Task: estimate the ML-r2SCAN + SOC result for Be3 H9 La1 (P1).
Answer: valence spin splitting coefficient α 0.0986 eV Å

Q: What does ML-r2SCAN + SOC give for CsLaMo2O8 (P-3m1)?
A: The valence spin splitting coefficient α is 0.0000 eV Å.